At the ML-r²SCAN level, Pt2AuAs4 (#166) shows an interband ε_2 at 2 eV of 24.0.

According to ML-r²SCAN, MnNi6Ga (#123) has an interband ε_2 at 2 eV of 27.0.

At the ML-r²SCAN level, Al2CuSi4 (#63) shows an interband ε_2 at 2 eV of 25.1.

According to ML-r²SCAN, Y3Mg9Ag2 (Immm) has an interband ε_2 at 2 eV of 11.8.

According to ML-r²SCAN, Y6PtSe4 (#189) has an interband ε_2 at 2 eV of 8.0.

At the ML-r²SCAN level, Ba2Au6InAg (#12) shows an interband ε_2 at 2 eV of 13.9.

According to ML-r²SCAN, Yb3CuAg (C2/m) has an interband ε_2 at 2 eV of 12.6.

At the ML-r²SCAN level, Y4CaSe5 (#87) shows an interband ε_2 at 2 eV of 1.70.

According to ML-r²SCAN, ScPdP2 (#129) has an interband ε_2 at 2 eV of 14.8.

According to ML-r²SCAN+rVV10, Sr2BiAs (P4/mmm) has an interband ε_2 at 2 eV of 1.73.

At the ML-r²SCAN level, Cr2Ru2SN (#71) shows an interband ε_2 at 2 eV of 27.1.

At the ML-r²SCAN level, CaY5Al3 (#193) shows an interband ε_2 at 2 eV of 15.3.

At the ML-r²SCAN level, Sr4NiBi8Pd2Pt6 (#123) shows an interband ε_2 at 2 eV of 12.6.

At the ML-r²SCAN level, CaZn3Ge2 (#12) shows an interband ε_2 at 2 eV of 27.7.

According to ML-r²SCAN, Y8Al6NiAg (#148) has an interband ε_2 at 2 eV of 21.8.

According to ML-r²SCAN, Ca3Ga4In2 (#12) has an interband ε_2 at 2 eV of 28.5.

At the ML-r²SCAN level, Sc2PtPdAl4 (P-42m) shows an interband ε_2 at 2 eV of 18.2.

At the ML-r²SCAN level, Y5InPo6Te4 (P42/mcm) shows an interband ε_2 at 2 eV of 6.49.

At the ML-r²SCAN level, ScPd2 (#71) shows an interband ε_2 at 2 eV of 15.8.

At the ML-r²SCAN+rVV10 level, La4RhGaSe2 (#10) shows an interband ε_2 at 2 eV of 8.2.

According to ML-r²SCAN, MgNi9In2 (P4/mmm) has an interband ε_2 at 2 eV of 18.2.

At the ML-r²SCAN level, Ba3Pd3Zn8 (#71) shows an interband ε_2 at 2 eV of 11.8.

According to ML-r²SCAN, Na4Hf2CoSb3Ir2 (#187) has an interband ε_2 at 2 eV of 10.8.

According to ML-r²SCAN, Pd7BiSb2 (#139) has an interband ε_2 at 2 eV of 14.9.

According to ML-r²SCAN, Ca5Ni12Ga7 (#166) has an interband ε_2 at 2 eV of 13.2.

At the ML-r²SCAN level, Ta2Pd5Cd (#55) shows an interband ε_2 at 2 eV of 27.7.

At the ML-r²SCAN level, MgPd2Ga (#63) shows an interband ε_2 at 2 eV of 4.59.

At the ML-r²SCAN level, LaZr2Ni9 (#123) shows an interband ε_2 at 2 eV of 39.9.

At the ML-r²SCAN level, LiCoAl2 (#225) shows an interband ε_2 at 2 eV of 10.2.

According to ML-r²SCAN, Cu2AuAl (#59) has an interband ε_2 at 2 eV of 6.43.

At the ML-r²SCAN level, Hf4Zn3 (#127) shows an interband ε_2 at 2 eV of 21.7.

At the ML-r²SCAN level, PCrO2 (#190) shows an interband ε_2 at 2 eV of 3.23.